Within ML-r2SCAN, a neutral V_C center in C26H20O4 [P-1] (C-rich) is found to have a ΔM_tot of 0.0 μ_B. A neutral V_S center in yttrium sulfide [I4_1/amd] (S-rich) was studied in ML-r2SCAN, where its ΔM_tot equals 0.0 μ_B.